# Surrogate-model predictions for known or invented materials (not simulated directly)

Within ML-r2SCAN, Mo dissolved in Co (hcp) at 800 K is found to have a free energy of segregation to grain boundaries of -0.25 eV.